Machine-learning estimates, not calculations

Compound; Theory; Remark; W_sep [J m⁻²]
R-3m Bi(0001) on P42/mnm CoGa3(111); ML-estimated r²SCAN+rVV10; -; 0.8
hexagonal TiSe(10-10)/hexagonal Co(0001) stack; ML-estimated r²SCAN+rVV10; -; 2.6
NaCl-type ErAs(100)/defect chalcopyrite ZnAl2Se4(001) stack; ML-estimated r²SCAN+rVV10; this method failed a lab check: work of separation; 0.9
monoclinic HfS3(001)/orthorhombic CaZrO3(001) stack; ML-estimated r²SCAN+rVV10; -; 0.4
R3m MoS2(0001) on P4/nmm AgLaOS(001); ML-estimated r²SCAN+rVV10; -; 0.7
Fd-3m HfW2(111) on P3121 IrGe4(0001); ML-estimated r²SCAN+rVV10; -; 4.6
L12 TmIn3(100)/tetragonal SnO2(100) stack; ML-estimated r²SCAN+rVV10; this method failed a lab check: work of separation; 2.4
P63/mcm Hf5Ge3(10-10) on P63/mmc WS2(0001); ML-estimated r²SCAN+rVV10; this method failed a lab check: work of separation; 1.7
P42/mnm ZnF2(110) on I4/mmm OsAl2(001); ML-estimated r²SCAN+rVV10; -; 1.5
P-3m1 Ti2O(01-11) on C2/m In2Ge2O7(110); ML-estimated r²SCAN+rVV10; this method failed a lab check: work of separation; 3.1
Pbca HfO2(010) on Fm-3m BaS(100); ML-estimated r²SCAN+rVV10; -; 0.9
rhombohedral PtTe(0001)/hexagonal NbSe2(0001) stack; ML-estimated r²SCAN+rVV10; -; 0.4
cubic CoSi(110)/orthorhombic perovskite BaPbO3(100) stack; ML-estimated r²SCAN+rVV10; this method failed a lab check: work of separation; 3.4
cubic SrPd2(100)/tetragonal WO3(001) stack; ML-estimated r²SCAN+rVV10; this method failed a lab check: work of separation; 2.3
P4/mmm TiAlN2(110) [rock salt (100)] on Cmce Ga(111); ML-estimated r²SCAN+rVV10; -; 1.2
tetragonal Nb5Se4(100)/cubic AlP(110) stack; ML-estimated r²SCAN+rVV10; this method failed a lab check: work of separation; 0.4
trigonal Ta2C(01-11)/rhombohedral SbI3(0001) stack; ML-estimated r²SCAN+rVV10; this method failed a lab check: work of separation; 1.1
tetragonal W2B(001)/cubic LiBr(100) stack; ML-estimated r²SCAN+rVV10; this method failed a lab check: work of separation; 0.5
cubic InSb(110)/orthorhombic LaScO3(001) stack; ML-estimated r²SCAN+rVV10; -; 0.8
Ga(010) on HfO2(100) (polar orthorhombic hafnia structure); ML-estimated r²SCAN+rVV10; this method failed a lab check: a work of adhesion's change between two substrates; 0.9
orthorhombic AuSn4(001)/hexagonal InGaO3(10-10) stack; ML-estimated r²SCAN+rVV10; this method failed a lab check: work of separation; 0.8
face-centered cubic Rh(110)/monoclinic NbAs2(20-1) stack; ML-estimated r²SCAN+rVV10; -; 3.8
cubic SrSe(100)/orthorhombic SiS2(010) stack; ML-estimated r²SCAN+rVV10; -; 0.2
hexagonal NbN(10-10)/Cu3Au-type VIr3(100) stack; ML-estimated r²SCAN+rVV10; -; 3.6